A fitted model's guesses for real and hypothetical materials (not simulated directly)

an ML model of a dielectric-dependent hybrid+SOC run on β-Al0.5In0.25Ga1.25O3/β-Al1.25In0.25Ga0.5O3 heterostructure (substrate: β-In0.25Ga1.75O3(010)) (remark: this method failed a lab check) finished: hole barrier from the first layer into the second = 0.23 eV
an ML model of a dielectric-dependent hybrid+SOC run on SrHfO3/LaScO3 heterostructure (substrate: KTaO3(001)) (remark: this method failed a lab check) finished: hole barrier from the first layer into the second = -0.56 eV